Learned estimates of DFT results for possibly hypothetical materials (not calculations):

NbOsIrZn [F-43m] by ML-r2SCAN meta-GGA → plasma frequency 1.50 eV
gallium selenide (0001) (P63/mmc)/ZnPdF6(0001), lattice match 2 by ML-r2SCAN+rVV10 (remark: this method failed a lab check) → work of separation 0.35 J/m²
melt-quenched amorphous 64SnO2·36TeO2 by ML-r2SCAN+rVV10 (remark: a learned potential made the glass) → density 6.05 g/cm³
amorphous SiO2/HfO2 stack with an oxide layer whose cations are 75% phosphorus and 25% lanthanum by ML-r2SCAN meta-GGA (remark: a learned potential made the glass; this method failed a lab check; the HfO2 is largely crystalline) → threshold shift -0.541 V